Estimated by a model fitted to DFT

According to ML-estimated r2SCAN, Pd_i, q = 0 in fluorite CaF2 has a migration energy of 0.77 eV.

At the surrogate r2SCAN level, the Se_O-V_O pair [+2] in ZrO2 (monoclinic) shows a migration barrier of 2.51 eV.

At the ML-predicted r2SCAN level, interstitially diffusing P with charge +3 in HfSiO4 in I41/amd (zircon-type) shows an energy barrier for diffusion (excluding formation) of 1.74 eV.

At the ML-r2SCAN level, the +3 state of mobile interstitial Lu in tetragonal SrTiO3 shows a migration energy of 1.96 eV.